Estimates, from a fitted model

For each compound: ML-estimated Young modulus [gigapascals]; ML-estimated Debye temperature θ_D [K]; ML-estimated volume per atom [Å³]; ML-estimated thermal conductivity [W/m·K]
Pd0.87Rh0.13 = 157, 291, 14.66, 59
Sc0.79Yb1.21Si2O7 = 198, 542, 12.14, 4.4
HfReAs2O9 = 78, 304, 14.53, 2.5
PbC2N3 = 59, 254, 14.34, 3.3
Zn2.73Ga0.027Al0.153N2 = 165, 443, 11.70, 6.2
NbSnSe2 = 69, 212, 23.1, 11
HfCr0.73Ga1.27 = 180, 314, 16.53, 5.1
Cs3Ni4 = 16.8, 112, 34.2, 4.0
Li2Co4P3 = 187, 459, 11.73, 7.8
Ta2O2(Se2O5)(SeO3)2 = 60, 265, 14.65, 2.4
Ti3Si0.73Ge0.27C2 = 326, 756, 12.05, 34
Cu5.028Pd0.08Ge2.165Fe0.727 [P63/mcm] = 134, 314, 12.82, 20
Ba2MoP4 = 69, 255, 25.3, 1.8
ZrAl8Fe4 = 208, 537, 14.35, 15
GdNi3.56B1.44 = 196, 398, 12.16, 21
Ta0.33Fe0.335Al0.0335Pt0.3015 [P63/mmc] = 253, 305, 14.54, 6.8
Mg3Sb1.5Bi0.245La0.245Te0.01 = 50, 240, 26.4, 1.3
Ca7Gd6 [R-3m] = 31.0, 180, 38.5, 13
Pt3Ge = 160, 237, 14.82, 1.5
Sc0.95In0.05 [P63/mmc] = 82, 344, 24.6, 9
Mn2InAgO4 = 104, 341, 13.16, 4.6
CaGe5 = 90, 304, 21.0, 10
AlH10Mg2N = 47.2, 525, 9.71, 3.1
Zr0.4W0.6C = 443, 574, 11.14, 26
Ce2SnC = 85, 227, 24.9, 3.6
GeC = 368, 741, 11.92, 536
Ho3TaS7 = 101, 289, 20.5, 0.9
GdHf15Si14 = 233, 388, 17.57, 13
Ni0.66Cu0.34 = 188, 420, 11.16, 120
COs = 480, 460, 10.20, 78
SrSnCo = 64, 229, 25.1, 4.2
Ta4NbC5 = 506, 619, 10.95, 47